1. LaB2C3Cl3 [Amm2]: ML-r²SCAN+rVV10 predicted electronic band gap 0.47 eV
2. interface between V3B2 and Si (111): ML-r2SCAN interface energy E_int 1.30 J/m^2
3. ZrCu2F (zirconium copper fluoride) [Fm-3m], (110) slab: ML-RPBE RPBE E_ad(CO) -1.60 eV
4. amorphous Ge–Si–Te–S (14 at.% Ge, 14 at.% Si, 27 at.% Te and 45 at.% S): ML-r²SCAN+D3 (remark: a learned potential made the glass) ΔE_f -0.30 eV/atom
5. Y3AlH8 [Fm-3m]: ML-r2SCAN ρ(300 K) 21.4 μΩ cm
6. CdGaPTe [R3m], Ga antisite on the Cd site: ML-r²SCAN with HSE06 band edges (remark: further charges may be stable) (+/0) defect level above the top of the valence band 0.73 eV
7. Sr0.5Pb0.5TiO3/CaSnO3 on PbHfO3(001): an ML model of a dielectric-dependent hybrid + spin-orbit coupling (remark: this method failed a lab check) conduction band lineup (CaSnO3 measured from Sr0.5Pb0.5TiO3) 0.14 eV
8. Na3Ti2Se7 [Pbca]: ML-r²SCAN+rVV10 bulk elastic modulus 30.8 GPa
9. LiRhS2 (lithium rhodium sulfide) [R-3m], at a temperature of 300 K: ML-r2SCAN isotopically pure κ_ph 6.9 W/m-K
10. Na10H4C5N6 [Pca21]: ML-G0W0 with spin-orbit coupling predicted electronic band gap 5.63 eV
11. SmAl3(InO3)4 [R3], at a temperature of 300 K: ML-r²SCAN+U isotopically pure κ_ph 6.2 W/m-K
12. SrIr2O6 [P-31m], Ir and Sr on each other's sites, charge: 0: ML-r2SCAN swap energy ΔE_swap for two nearby atoms 5.92 eV
13. K2Se3 (100) (Cmc21) deposited on GeSe (100) (Pnma): ML-r²SCAN+rVV10 with HSE06 band edges valence band lineup (K2Se3 measured from GeSe) -0.80 eV
14. bilayer TiO2: ML-r²SCAN+rVV10 (remark: this method failed a lab check) work of separation W_sep 0.380 J/m^2
15. PtIn2 (111) (Fm-3m) grown on CaF2 (110) (Fm-3m): ML-r²SCAN+rVV10 (remark: this method failed a lab check) W_sep 0.46 J/m^2
16. Mg2PtIrCl8 (magnesium platinum iridium chloride) [Cmmm]: ML-HSE06 predicted electronic band gap 1.58 eV